## I41/a CaMoO4(101) on Fm-3m BaTe(100)
ML-r2SCAN+rVV10 with HSE06 band edges results
valence band discontinuity ΔE$_{v}$ (positive if higher in CaMoO$_{4}$): -3.45 eV

## GaPd3Si4 (space group Pm), neutral Pd vacancy, Pd-rich
ML-DFT-r2SCAN results
E$_{f}$: 2.18 eV

## Li4ZnF6 (space group P4/mnc)
ML-DFT-r2SCAN results
conduction-band effective mass: 0.72 m₀

## vanadium/In$_{2}$AsP(110) Schottky junction
ML-DFT-r2SCAN results
interfacial energy: -0.19 J/m2

## monoclinic strontium lead iodide SrPb$_{2}$I$_{6}$ (space group C2/m)
ML-r2SCAN+rVV10 results
conduction-band effective mass: 0.52 m₀

## orthorhombic sodium strontium carbide NaSr$_{3}$C (space group Amm2), (0 0 1) slab
ML-DFT-r2SCAN results
γ$_{surf}$: 0.27 J/m2

## monoclinic CaMnSiO$_{5}$ (space group P2/m)
ML-DFT-r2SCAN results
high-frequency dielectric constant: 4.84

## orthorhombic intermetallic Ba$_{3}$Ca$_{4}$Sn$_{4}$ (space group Immm)
ML-DFT-r2SCAN results
heat of formation: -0.77 eV atom⁻¹

## a-Fe$_{69}$Na$_{17}$P$_{14}$
ML-DFT-r2SCAN results
remark: a learned potential made the glass; the modulus is about 15% above a fully relaxed glass's
Young's modulus: 83 GPa

## tetragonal intermetallic RuW$_{7}$ (space group P4/mmm)
ML-BEEF-vdW results
heat of formation: 0.05 eV atom⁻¹

## amorphous Si79C21 oxide
ML-DFT-HSE06 results
remark: a learned potential made the glass
estimated energy gap including band tails: 6.25 eV

## CoTeF6 (space group P-31c)
ML-r2SCAN+U results
remark: without LO-TO splitting
top zone-centre optical mode: 570 cm^-1

## Na2CrWF11 (space group R-3m)
ML-r2SCAN+U results
heat of formation: -2.97 eV atom⁻¹

## non-crystalline 69In$_{2}$O$_{3}$·23WO$_{3}$·8Al$_{2}$O$_{3}$
ML-DFT-r2SCAN results
remark: a learned potential made the glass
static dielectric constant ε$_{0}$: 16.5

## trigonal barium tantalum vanadium oxide Ba$_{3}$Ta$_{2}$VO$_{9}$ (space group P$\bar{3}$m1)
ML-DFT-HSE06 results
estimated electronic band gap: 1.78 eV

## tetragonal lithium cobalt fluoride Li$_{4}$CoF$_{6}$ (space group P4/mnc)
ML-DFT-r2SCAN results
heat of formation: -2.88 eV atom⁻¹

## hexagonal lanthanum magnesium beryllium germanide La$_{4}$Mg$_{7}$BeGe$_{8}$ (space group P$\bar{6}$2m)
ML-DFT-r2SCAN results
heat of formation: -0.62 eV atom⁻¹

## bilayer GaSiS
ML-r2SCAN+rVV10 results
remark: this method failed a lab check
work of separation W$_{sep}$: 0.248 J/m2

## rhombohedral actinium indium sulfide AcInS$_{2}$ (space group R$\bar{3}$m), (0001) slab
ML-r2SCAN+rVV10 results
ionization potential: 5.01 eV

## cubic ordered Mg$_{0.75}$Hg$_{0.25}$S (space group P$\bar{4}$3m), $\mathrm{Al_{Mg}}$ center
ML-DFT-HSE06 results
remark: further charges may be stable
trap level E$_{t}$ − E$_{v}$ (+/0): 2.96 eV

## triclinic Ge$_{4}$V$_{4}$Re$_{2}$O$_{25}$ (space group P$\bar{1}$), one vanadium and one rhenium atom with their lattice sites swapped, charge: 0
ML-r2SCAN+rVV10 results
antisite pair formation energy (nearby sites): 1.02 eV

## non-crystalline Ga$_{15}$Te$_{41}$Se$_{44}$
ML-r2SCAN with HSE06's shift results
remark: a learned potential made the glass; this method failed a lab check
estimated Tauc gap: 0.75 eV

## cubic zinc manganese telluride Zn$_{3}$MnTe$_{4}$ (space group P$\bar{4}$3m)
ML-r2SCAN+rVV10 results
directionally averaged lattice thermal conductivity κ$_{l}$ at 300 K for a monoisotopic composition (Peierls–Boltzmann equation, r2SCAN): 11.9 W m⁻¹ K⁻¹

## tetragonal intermetallic Cr$_{3}$Pd$_{4}$ (space group I4/mmm), (1 0 2) slab
ML-RPBE results
ΔE_CO* (RPBE): -1.43 eV